| compound | symmetry | system | method | result |
|---|---|---|---|---|
| SrMg2SnO5 | Cmcm | temperature: 300 | ML-r2SCAN meta-GGA | isotopically pure average lattice thermal conductivity at 300 K (r2SCAN, BTE) 4.7 W/(m K) |
| monoclinic Sr₃BaH₄Br₄ | P2₁/c | 300 K | ML-r2SCAN meta-GGA | isotopically pure κ_ph 1.49 W/(m K) |